# Learned estimates of DFT results for materials that may not exist (not first-principles results)

We ran ML-r2SCAN meta-GGA on RbN3 (I4/mcm) and found that its electronic contribution to the dielectric constant from r2SCAN is 2.42.
When AgFeOSe (No. 129) is calculated with ML-r2SCAN meta-GGA, the electronic contribution to the dielectric constant from r2SCAN is 11.5.
When BaCuSbSe3 (No. 11) is calculated with ML-r2SCAN meta-GGA, the electronic contribution to the dielectric constant from r2SCAN is 9.7.
We ran ML-HSE06 hybrid DFT on Be13C5N2 (No. 1) and found that its ion-clamped dielectric constant is 6.23.
We ran ML-r2SCAN meta-GGA on LaN3Nb (No. 164) and found that its electronic contribution to the dielectric constant from r2SCAN is 10.4.
When AlIn2N3 (No. 44) is calculated with ML-r²SCANh, the ion-clamped dielectric constant is 5.80.
We ran ML-r2SCAN meta-GGA on Al3P4Y (No. 63) and found that its electronic contribution to the dielectric constant from r2SCAN is 8.9.
We ran ML-r2SCAN meta-GGA on C15H10N2O (P-1) and found that its electronic contribution to the dielectric constant from r2SCAN is 3.31.
When BeCd3Mg3Se4Te4Zn (No. 160) is calculated with ML-r2SCAN meta-GGA, the electronic contribution to the dielectric constant from r2SCAN is 6.00.
When Ba2SbBr (Fd-3m) is calculated with ML-r2SCAN meta-GGA, the electronic contribution to the dielectric constant from r2SCAN is 5.76.
When As2MgO7Pr2 (No. 63) is calculated with ML-r²SCAN and r²SCAN+rVV10, the ion-clamped dielectric constant is 3.88.
We ran ML-HSE06 hybrid DFT on HfPbS3 (No. 62) and found that its ion-clamped dielectric constant is 7.64.
When Ac5B8O24Sn2Tl (No. 4) is calculated with ML-r2SCAN meta-GGA, the electronic contribution to the dielectric constant from r2SCAN is 3.40.
We ran ML-HSE06 hybrid DFT on GeLu2O5 (No. 63) and found that its ion-clamped dielectric constant is 3.37.
We ran ML-r2SCAN meta-GGA on phase II CsNO3 and found that its ion-clamped dielectric constant is 2.31.
When Y2MnTi2O8 (C2/c) is calculated with ML-HSE06, on the structure from r²SCAN+U, the ion-clamped dielectric constant is 4.45.
We ran ML-HSE06 hybrid DFT on Sn3O2(BO3) (Pbam) and found that its ion-clamped dielectric constant is 4.90.
When Ba3(BO3)Sb (P63/mmc) is calculated with ML-r2SCAN meta-GGA, the ion-clamped dielectric constant is 5.05.
We ran ML-HSE06 hybrid DFT on Cs2NaBiF6 (Fm-3m) and found that its ion-clamped dielectric constant is 2.34.
When Co2Cu2NiO11P2 (No. 11) is calculated with ML-r²SCAN+U and HSE06, the ion-clamped dielectric constant is 3.88.
When RbMnF4·2H2O (C2/c) is calculated with ML-HSE06 hybrid DFT, the ion-clamped dielectric constant is 2.12.
When Ca3GaN9Sr3Zn6 (No. 14) is calculated with ML-r2SCAN meta-GGA, the ion-clamped dielectric constant is 6.40.
We ran ML-HSE06 hybrid DFT on C6H13N3O9S2 (No. 2) and found that its ion-clamped dielectric constant is 2.48.
When K5Se2Te (No. 87) is calculated with ML-HSE06 hybrid DFT, the ion-clamped dielectric constant is 3.72.